Rough figures, taken from calculations and perturbed at random

Task: estimate the approximate HSE06 result for a Mg_Sc substitution next to a N atom occupying an O site in bixbyite Sc2O3.
Answer: charge transition level (0/-1) below the conduction band minimum 3.39 eV

Task: estimate the approximate HSE06 result for Ga in place of one Al atom next to the Al vacancy in alpha-Al2O3 (R-3c) (remark: Ga_Al–v_Al(+3) can rearrange into a lower defect; Ga_Al–v_Al(+2) can rearrange into a lower defect; Ga_Al–v_Al can rearrange into a lower defect).
Answer: +3/+2 thermodynamic level below the CBM 8.1 eV

Task: estimate the approximate HSE06 result for a nitrogen atom occupying an oxygen site paired with strontium in place of one hafnium atom in monoclinic HfO2 (remark: the host may rearrange around N_O–Sr_Hf(+4); N_O–Sr_Hf(+4) may not be converged).
Answer: energy of the +4/+3 transition below the conduction band bottom 5.13 eV

Q: What does approximate HSE06 give for C at a site normally held by As in the first coordination shell of an empty B lattice site in zinc-blende BAs?
A: The -1/-2 transition level relative to the CBM (downward) is 0.59 eV.